Estimates, from a fitted model

For each compound: ML-estimated volume per atom [Å³]; ML-estimated Vickers hardness [gigapascals]; ML-estimated formation enthalpy per atom [eV/atom]; ML-estimated Debye temperature [kelvins]
Mg3YH3I3O3, 18.47 2.5 -1.90 244
CuTa2Ba4TeSe11, 28.3 2.3 -1.35 175
CeInBrO4, 16.66 4.8 -2.37 300
Pr11Si10, 24.4 4.4 -0.83 318
Zn2Hg2H2W2O11, 12.35 3.8 -1.56 242
RuW5, 15.38 7.6 0.03 365
AlNaTl2Cl6, 28.1 0.67 -1.62 151
W2RuO10, 15.13 4.4 -1.63 253
Au3TlK2, 26.1 1.5 -0.27 145
Ce2RhIn7.76Ni0.24, 23.8 2.2 -0.52 218
CoYbGe2O7, 11.91 10 -2.31 435
TbSb2IO4, 17.87 3.2 -2.09 285
Fe4Zn3Si3SO12, 13.17 6.2 -2.18 450
Al2ZrEu2Ba5O13, 15.62 8 -3.41 368
Cr2MnBa3NO6F, 14.46 6.0 -2.60 351
CoBaSeF, 20.3 2.7 -2.15 248
V2Br3S12, 24.1 1.4 -0.43 188
Cs2CoGeO4, 19.35 3.2 -1.82 250
KCa2Sb15, 31.3 1.6 -0.29 181
Ga2As3H11O13, 10.35 2.2 -1.27 335
La2Er3Ge4Au3, 22.4 3.3 -0.91 246
TaZrDyO6 (Pnma), 12.44 7.8 -3.60 466
Pb2MnLi2C6O12 (P-31m), 12.87 2.4 -1.47 303
Na5O7 (P21/c), 12.97 1.9 -1.13 402